ML-r2SCAN with HSE06 band edges gives Hf2Ga3 on InGaP2(110) (remark: this method failed a lab check) an electron barrier of 0.76 eV. ML-r2SCAN with HSE06 band edges gives Pd2Ga on Si(111) (remark: this method failed a lab check) an electron barrier of 0.65 eV. ML-r2SCAN with HSE06 band edges predicts that Cr3Si on GaN(000-1) (remark: this method failed a lab check) has an electron barrier of 0.61 eV. ML-r2SCAN with HSE06 band edges predicts that ScPt on ZnTe(001) (remark: this method failed a lab check) has an electron barrier of 0.95 eV. ML-r2SCAN with HSE06 band edges gives TiSe on AlN(10-10) (remark: this method failed a lab check) an electron barrier of 2.34 eV. ML-r2SCAN with HSE06 band edges gives NiSi2 on O-terminated diamond(111) (remark: this method failed a lab check) an electron barrier of 3.01 eV. ML-r2SCAN with HSE06 band edges gives NbAu2 on ZnO(000-1) (remark: this method failed a lab check) an electron barrier of 0.61 eV. ML-r2SCAN with HSE06 band edges predicts that TiPt3 on BAs(001) (remark: this method failed a lab check) has an electron barrier of 1.32 eV. ML-r2SCAN with HSE06 band edges gives HfGe on 3C-SiC(110) (remark: this method failed a lab check) an electron barrier of 0.44 eV. ML-r2SCAN with HSE06 band edges predicts that Y2Au on Si(110) (remark: this method failed a lab check) has an electron barrier of 0.36 eV. ML-r2SCAN with HSE06 band edges predicts that IrSn2 on GaN(0001) (remark: this method failed a lab check) has an electron barrier of 0.84 eV. ML-r2SCAN with HSE06 band edges predicts that YSe on InGaAs2(110) (remark: this method failed a lab check) has an electron barrier of -0.02 eV. ML-r2SCAN with HSE06 band edges predicts that PdSb2 on diamond(001) (remark: this method failed a lab check) has an electron barrier of 4.39 eV. ML-r2SCAN with HSE06 band edges gives PtCoO2 on Si(001) (remark: this method failed a lab check) an electron barrier of 0.38 eV. ML-r2SCAN with HSE06 band edges gives Nb3Au2 on GaN(10-10) (remark: this method failed a lab check) an electron barrier of 0.78 eV. ML-r2SCAN with HSE06 band edges gives Na on AlGaN2(10-10) (remark: this method failed a lab check) an electron barrier of 1.78 eV. ML-r2SCAN with HSE06 band edges gives RhSi on AlGaN2(000-1) (remark: this method failed a lab check) an electron barrier of 1.53 eV. ML-r2SCAN with HSE06 band edges gives Sc3Si5 on AlGaN2(000-1) (remark: this method failed a lab check) an electron barrier of 1.24 eV. ML-r2SCAN with HSE06 band edges gives FePt on ZnO(0001) (remark: this method failed a lab check) an electron barrier of 0.44 eV. ML-r2SCAN with HSE06 band edges gives TiNi2Ga on InAlAs2(110) (remark: this method failed a lab check) an electron barrier of 0.33 eV. ML-r2SCAN with HSE06 band edges gives Co2Si on AlN(000-1) (remark: this method failed a lab check) an electron barrier of 2.87 eV. ML-r2SCAN with HSE06 band edges gives Pt7Cu on Ge(111) (remark: this method failed a lab check) an electron barrier of 0.71 eV. ML-r2SCAN with HSE06 band edges predicts that LaRu2 on c-BN(110) (remark: this method failed a lab check) has an electron barrier of 2.11 eV. ML-r2SCAN with HSE06 band edges predicts that ScNi2Ga on diamond(110) (remark: this method failed a lab check) has an electron barrier of 4.21 eV. ML-r2SCAN with HSE06 band edges gives PtCoO2 on GaN(10-10) (remark: this method failed a lab check) an electron barrier of 1.47 eV. ML-r2SCAN with HSE06 band edges predicts that Nb3Ge on CdSe(10-10) (remark: this method failed a lab check) has an electron barrier of -0.09 eV. ML-r2SCAN with HSE06 band edges predicts that VPt on Si(111) (remark: this method failed a lab check) has an electron barrier of 0.65 eV. ML-r2SCAN with HSE06 band edges gives Ti2Pd3 on H-terminated diamond(111) (remark: this method failed a lab check) an electron barrier of 4.56 eV. ML-r2SCAN with HSE06 band edges gives AuGa2 on AlN(10-10) (remark: this method failed a lab check) an electron barrier of 2.62 eV. ML-r2SCAN with HSE06 band edges predicts that MgIn on Ge(001) (remark: this method failed a lab check) has an electron barrier of 0.47 eV. ML-r2SCAN with HSE06 band edges gives YSn3 on ZnTe(001) (remark: this method failed a lab check) an electron barrier of 0.77 eV. ML-r2SCAN with HSE06 band edges gives ZrRuSi on F-terminated diamond(111) (remark: this method failed a lab check) an electron barrier of 0.63 eV.